# Learned estimates of DFT results (not calculations)

When chromium on the indium site (CrIn) in AgIn2PSe2 (I-4m2) (at the allowed chemical potentials that minimize its formation energy) is calculated with ML-r²SCAN+rVV10 with HSE06 band edges (remark: further charges may be stable), the energy of defect formation with the Fermi level at the gap centre is 1.69 eV.